# A fitted model's guesses for materials that may not exist

- Sn(100) on MgF2(101) (rutile structure): ML-r2SCAN+rVV10 (remark: this method failed a lab check) work of separation 0.32 J/m²
- Nb2C(0001) (anti-CdI2 type) with a Li(110) overlayer: ML-r2SCAN+rVV10 (remark: this method failed a lab check) work of separation 2.20 J/m²
- NaTaO3(010) (orthorhombic perovskite type) with a Rh(111) overlayer: ML-r2SCAN+rVV10 (remark: this method failed a lab check) work of separation 0.75 J/m²
- Tl(0001) on CaTiO3(100) (orthorhombic perovskite structure): ML-r2SCAN+rVV10 (remark: this method failed a lab check) work of separation 0.52 J/m²
- Ta2C(0001) (anti-CdI2 type) with a Cd(0001) overlayer: ML-r2SCAN+rVV10 (remark: this method failed a lab check) work of separation 2.85 J/m²
- V2C(110) (ζ-Fe2N type) with a Fe(110) overlayer: ML-r2SCAN+rVV10 (remark: this method failed a lab check) work of separation 4.29 J/m²
- Sc2Si2O7(110) (thortveitite type) with a Cu3Au(111) overlayer: ML-r2SCAN+rVV10 (remark: this method failed a lab check) work of separation 0.68 J/m²
- LaScO3(100) (orthorhombic perovskite type) with an Al(111) overlayer: ML-r2SCAN+rVV10 (remark: this method failed a lab check) work of separation 1.28 J/m²
- NiSi(011) (MnP type) with an Ir(001) overlayer: ML-r2SCAN+rVV10 (remark: this method failed a lab check) work of separation 4.73 J/m²
- Hf-terminated SrHfO3(010) (orthorhombic perovskite type) with a Sb(0001) overlayer: ML-r2SCAN+rVV10 (remark: this method failed a lab check) work of separation 0.43 J/m²
- WC-terminated W2C(110) (ζ-Fe2N type) with an Ir(001) overlayer: ML-r2SCAN+rVV10 (remark: this method failed a lab check) work of separation 5.40 J/m²
- Os(0001) on BaF2(111) (fluorite structure): ML-r2SCAN+rVV10 (remark: this method failed a lab check) work of separation 0.59 J/m²
- MoN(10−11) (δ-MoN type) with a Sc(0001) overlayer: ML-r2SCAN+rVV10 (remark: this method failed a lab check) work of separation 4.52 J/m²
- MoB2(01−12) (rhombohedral MoB2 type) with a Ca(001) overlayer: ML-r2SCAN+rVV10 (remark: this method failed a lab check) work of separation 2.49 J/m²
- Ta2Si(112) (CuAl2 type) with a Pt(111) overlayer: ML-r2SCAN+rVV10 (remark: this method failed a lab check) work of separation 5.19 J/m²
- Pt3Sn(111) on Y2SiO5(001) (X2 oxyorthosilicate structure): ML-r2SCAN+rVV10 (remark: this method failed a lab check) work of separation 1.10 J/m²
- SrO(110) (rock salt type) with a Sn(100) overlayer: ML-r2SCAN+rVV10 (remark: this method failed a lab check) work of separation 1.20 J/m²
- S-terminated Ti2SC(0001) (211 MAX type) with a Rh(111) overlayer: ML-r2SCAN+rVV10 (remark: this method failed a lab check) work of separation 2.45 J/m²
- CoAl(110) on GeO2(101) (rutile structure): ML-r2SCAN+rVV10 (remark: this method failed a lab check) work of separation 2.26 J/m²
- WB(112) (α-MoB type) with a Pd(111) overlayer: ML-r2SCAN+rVV10 (remark: this method failed a lab check) work of separation 4.21 J/m²
- VB(111) (CrB type) with a Rh(001) overlayer: ML-r2SCAN+rVV10 (remark: this method failed a lab check) work of separation 5.50 J/m²
- SrO-terminated SrTiO3(001) (cubic perovskite type) with a Ca(001) overlayer: ML-r2SCAN+rVV10 (remark: this method failed a lab check) work of separation 1.20 J/m²
- Ta3N5(110) (pseudobrookite type) with a Na(110) overlayer: ML-r2SCAN+rVV10 (remark: this method failed a lab check) work of separation 1.00 J/m²
- YPO4(100) (zircon type) with a Bi(0001) overlayer: ML-r2SCAN+rVV10 (remark: this method failed a lab check) work of separation 0.34 J/m²
- K-terminated KMgF3(001) (cubic perovskite type) with a Sb(0001) overlayer: ML-r2SCAN+rVV10 (remark: this method failed a lab check) work of separation 0.19 J/m²
- V(110) on TaSi2(10−11) (C40 structure): ML-r2SCAN+rVV10 (remark: this method failed a lab check) work of separation 4.49 J/m²
- La2SiO5(−101) (X1 oxyorthosilicate type) with a K(110) overlayer: ML-r2SCAN+rVV10 (remark: this method failed a lab check) work of separation 0.44 J/m²
- Pt(001) on N-ended TaN(11−21) (ε-TaN structure): ML-r2SCAN+rVV10 (remark: this method failed a lab check) work of separation 3.60 J/m²
- Co(0001) on Zr-ended ZrB2(0001) (aluminium diboride structure): ML-r2SCAN+rVV10 (remark: this method failed a lab check) work of separation 4.75 J/m²
- KBr(110) (rock salt type) with a Sc(0001) overlayer: ML-r2SCAN+rVV10 (remark: this method failed a lab check) work of separation 0.56 J/m²
- TiSi(001) (FeB type) with a TiN(001) overlayer: ML-r2SCAN+rVV10 (remark: this method failed a lab check) work of separation 1.73 J/m²
- Ca(111) on YOF(0001) (rhombohedral oxyfluoride structure): ML-r2SCAN+rVV10 (remark: this method failed a lab check) work of separation 0.48 J/m²